- In0.0625Al0.875Ga0.0625As/InP grown on GaAs(001): ML-HSE06 + spin-orbit coupling (remark: this method failed a lab check) valence-band edge of In0.0625Al0.875Ga0.0625As above that of InP -0.1 eV
- In0.4375Al0.3125Ga0.25Sb/CdSe grown on GaSb(110): ML-HSE06 + spin-orbit coupling (remark: this method failed a lab check) valence-band edge of In0.4375Al0.3125Ga0.25Sb above that of CdSe 1.5 eV
- GaP0.9375As0.0625/GaP0.5As0.5 grown on GaP(001): ML-HSE06 + spin-orbit coupling (remark: this method failed a lab check) valence-band edge of GaAs0.0625P0.9375 above that of GaAs0.5P0.5 -0.3 eV
- In0.125Al0.6875Ga0.1875N/Ga0.625In0.375N grown on In0.125Ga0.875N(0001): ML-HSE06 + spin-orbit coupling (remark: this method failed a lab check) valence-band edge of In0.125Al0.6875Ga0.1875N above that of In0.375Ga0.625N -0.6 eV
- Si0.40625Ge0.59375/AlAs on Ge(110): ML-HSE06 + spin-orbit coupling (remark: this method failed a lab check) valence-band edge of Si0.40625Ge0.59375 above that of AlAs 0.9 eV
- AlAs0.6875Sb0.3125/In0.875Al0.125As0.8125P0.1875 on InP(001): ML-HSE06 + spin-orbit coupling (remark: this method failed a lab check) valence-band edge of AlAs0.6875Sb0.3125 above that of In0.875Al0.125As0.8125P0.1875 0.0 eV
- In0.25Ga0.75As0.6875Sb0.3125/InP grown on InP(001): ML-HSE06 + spin-orbit coupling (remark: this method failed a lab check) valence-band edge of In0.25Ga0.75As0.6875Sb0.3125 above that of InP 0.8 eV
- Sn0.03125Si0.96875/In0.4375Ga0.5625As0.3125P0.6875 grown on ZnSe(001): ML-HSE06 + spin-orbit coupling (remark: this method failed a lab check) valence-band edge of Si0.96875Sn0.03125 above that of In0.4375Ga0.5625As0.3125P0.6875 0.2 eV
- Si/In0.5Ga0.5As0.5625Sb0.4375 grown on GaAs(110): ML-HSE06 + spin-orbit coupling (remark: this method failed a lab check) valence-band edge of Si above that of In0.5Ga0.5As0.5625Sb0.4375 -0.9 eV
- InAs/Zn0.625Cd0.375S0.0625Se0.625Te0.3125 on AlAs0.375Sb0.625(001): ML-HSE06 + spin-orbit coupling (remark: this method failed a lab check) valence-band edge of InAs above that of Zn0.625Cd0.375S0.0625Se0.625Te0.3125 0.5 eV
- GaAs/ZnS0.1875Se0.8125 on GaAs(001): ML-HSE06 + spin-orbit coupling (remark: this method failed a lab check) valence-band edge of GaAs above that of ZnS0.1875Se0.8125 1.0 eV
- Si0.625Ge0.25Sn0.125/Ge0.5Si0.5 grown on Si(001): ML-HSE06 + spin-orbit coupling (remark: this method failed a lab check) valence-band edge of Si0.625Ge0.25Sn0.125 above that of Si0.5Ge0.5 0.2 eV
- Si0.25Ge0.6875Sn0.0625/Si on Si0.25Ge0.75(110): ML-HSE06 + spin-orbit coupling (remark: this method failed a lab check) valence-band edge of Si0.25Ge0.6875Sn0.0625 above that of Si 0.6 eV
- Zn0.125Cd0.1875Mg0.6875Se/Al0.1875In0.8125As grown on InP(001): ML-HSE06 + spin-orbit coupling (remark: this method failed a lab check) valence-band edge of Zn0.125Cd0.1875Mg0.6875Se above that of In0.8125Al0.1875As -1.4 eV
- MgTe0.625S0.375/GaSb0.9375As0.0625 grown on AlAs0.25Sb0.75(110): ML-HSE06 + spin-orbit coupling (remark: this method failed a lab check) valence-band edge of MgS0.375Te0.625 above that of GaAs0.0625Sb0.9375 -1.7 eV
- Ge0.5Si0.5/Cd0.375Zn0.625S grown on Si0.125Ge0.875(110): ML-HSE06 + spin-orbit coupling (remark: this method failed a lab check) valence-band edge of Si0.5Ge0.5 above that of Zn0.625Cd0.375S 1.7 eV